{"formula": "palladium beryllium selenide (Pd5Be4Se)", "sg": "I4/mmm", "xc": "ML-GGA-PBEsol", "estimated bandgap energy [eV]": 0.00}
{"formula": "interface of LaInO3 with YInO3, (001) orientation, at the in-plane lattice constant of SrZr0.5Hf0.5O3", "xc": "an ML model of a dielectric-dependent hybrid+SOC", "remark": "this method failed a lab check", "conduction band offset ΔEc (positive if lower in LaInO3) [eV]": -0.22}
{"formula": "4H-SiC with an a-Sc0.8Zr0.2O1.16N0.29 overlayer", "xc": "ML-r2SCAN with hybrid band edges", "remark": "a learned potential made the glass; this method failed a lab check", "conduction band offset ΔEc (positive if lower in 4H-SiC) [eV]": 0.13}
{"formula": "BaCa2Au4 intermetallic", "sg": "Immm", "xc": "ML-r²SCAN", "compression modulus [GPa]": 50.8}
{"formula": "NaGeP", "sg": "P6_3mc", "case": "at 300 K", "xc": "ML-r2SCAN+rVV10", "κL (isotopically pure) [W/mK]": 6.3}
{"formula": "amorphous SiO2/HfO2 gate stack with 50% La–50% Sr oxide dipole layer", "xc": "ML-r²SCAN", "remark": "a learned potential made the glass; this method failed a lab check; the HfO2 is largely crystalline", "ΔVT [V]": -0.957}
{"formula": "PtSr on amorphous Al2O3 with 4.5 O/nm² between them", "xc": "ML-r²SCAN", "remark": "a learned potential made the glass; this method failed a lab check", "gate electrode EWF [eV]": 3.74}
{"formula": "single-layer WSe2 with an a-Ti0.8Zn0.2O1.8 overlayer", "xc": "ML-r2SCAN with hybrid band edges", "remark": "a learned potential made the glass; this method failed a lab check", "conduction band offset ΔEc (positive if lower in WSe2) [eV]": -0.05}
{"formula": "Li4ZnTeO6", "sg": "C2", "xc": "ML-r²SCAN", "compression modulus [GPa]": 98}
{"formula": "Ir3Sb/a-ZrO2 stack", "xc": "ML-r²SCAN", "remark": "a learned potential made the glass; this method failed a lab check", "gate electrode EWF [eV]": 4.75}
{"formula": "CaAgAu intermetallic", "sg": "Pnma", "case": "(Au_Ca + Ca_Au) defect complex, charge: 0", "xc": "ML-r²SCAN", "formation energy of a pair of neighbouring anti-site defects [eV]": 2.05}
{"formula": "Ca2Si8Ni18SnPd8", "sg": "C2/m", "case": "(20-1) surface plane", "xc": "ML-r²SCAN", "specific surface energy [J/m^2]": 1.64}